Calculated results with some random noise added

## monoclinic hafnia, zirconium–vacancy complex (Zr_Hf–V_O)
approximate hybrid DFT (HSE06) results
association energy (Zr_Hf (q = 0) + V_O (q = +2) ⇌ (Zr_Hf–V_O) (q = +2), isolated defects minus complex): 0.11 eV

## rutile titania (P4₂/mnm), magnesium–hydrogen complex (Mg_Ti–Hᵢ)
approximate hybrid DFT (HSE06) results
remark: sensitive to the host's soft mode; the host may rearrange around Mg_Ti–H_i(+1)
association energy (Mg_Ti (q = 0) + Hᵢ (q = +1) ⇌ (Mg_Ti–Hᵢ) (q = +1), isolated defects minus complex): 0.43 eV

## HZO (HfZrO₄) (Pc), scandium–hydrogen complex (Sc_Hf–Hᵢ), long-range-ordered alloy
approximate hybrid DFT (HSE06) results
association energy (Sc_Hf (q = -1) + Hᵢ (q = -1) ⇌ (Sc_Hf–Hᵢ) (q = -2), isolated defects minus complex): -0.32 eV

## 4H-SiC (P63mc), P on C's site next to a vacancy of Si
approximate hybrid DFT (HSE06) results
remark: P_C–v_Si(0) can rearrange into a lower defect; P_C–v_Si can rearrange into a lower defect; v_Si can rearrange into a lower defect
association energy (P_C (q = +1) + V_Si (q = -1) ⇌ (P_C–V_Si) (q = 0), isolated defects minus complex): 2.71 eV

## gallium(III) nitride (GaN), beryllium–vacancy complex (Be_Ga–V_N)
approximate hybrid DFT (HSE06) results
association energy (neutral defects, isolated defects minus complex): 3.59 eV

## baddeleyite (zirconium dioxide), lanthanum–hydrogen complex (La_Zr–Hᵢ)
approximate hybrid DFT (HSE06) results
association energy (La_Zr (q = -1) + Hᵢ (q = +1) ⇌ (La_Zr–Hᵢ) (q = 0), isolated defects minus complex): 0.13 eV

## α-Al2O3 (R-3c), Ga on Al's site next to a vacancy of Al
approximate hybrid DFT (HSE06) results
remark: Ga_Al–v_Al can rearrange into a lower defect; v_Al can rearrange into a lower defect
association energy (neutral defects, isolated defects minus complex): 0.07 eV

## zincblende GeSi, antimony–vacancy complex (Sb_Si–V_Ge), long-range-ordered alloy
approximate hybrid DFT (HSE06) results
remark: Sb_Si–v_Ge(0) can rearrange into a lower defect; Sb_Si–v_Ge can rearrange into a lower defect; v_Ge(0) can rearrange into a lower defect
association energy (neutral defects, isolated defects minus complex): 2.18 eV